Rough figures, taken from calculations and perturbed at random.

Property: transition level above valence band (0/-1); system: Sn on In's site next to a vacancy of In in CuAu-I ordered InGaAs2 (P-4m2, an ordered alloy) (remark: Sn_In–v_In can rearrange into a lower defect); approximate HSE value: 0.27 eV.
At the approximate r²SCAN level, the transition level above valence band (-1/-2) for the Zr-S pair ($\mathrm{Zr_{Si}}$–$\mathrm{S_{O}}$) in alpha-quartz O$_2$Si (remark: some electrons of S_O–Zr_Si(-2) may be the host's own) is 6.6 eV.
Note that the approximate r²SCAN upper bound on the migration barrier (in all three dimensions) for Co migration by the interstitial mechanism in Ga2O3 (C2/m, β-phase, charge +3) (remark: r2SCAN's barrier changed by -0.31 eV from the smaller supercell to the larger, so it may not be converged in the cell's size; At the highest saddle the closed shell isn't the lowest electronic state; If the spin changes on the way, to 4 unpaired electrons, the barrier in r2SCAN in the smaller cell could be as low as 1.05 eV; In r2SCAN, in the smaller cell, this record's own spin lies at only 0.96 eV at the highest saddle of the path with 4 unpaired electrons; If the spin changes on the way, to 2 unpaired electrons, the barrier in r2SCAN could be as low as 0.83 eV; If the spin changes on the way, to 2 unpaired electrons, the barrier in HSE06 could be as low as 0.78 eV; In r2SCAN, in the smaller cell, this record's own spin lies at only 0.80 eV at the highest saddle of the path with 2 unpaired electrons) is about 2.97 eV.
Estimated segregation energy at the deepest site for Na-doped W at 850 K (approximate r²SCAN): about -1.3 eV.
Note on MoW/amorphous HfO$_2$ (remark: a learned potential made the glass): unrelaxed work of separation with approximate r²SCAN is about 2.89 J/m².
With approximate r²SCAN, the top of the highest hop in which the guest moves for the Pd–vacancy pair moving on the Ti sublattice in rock-salt NTi is about 0.32 eV.
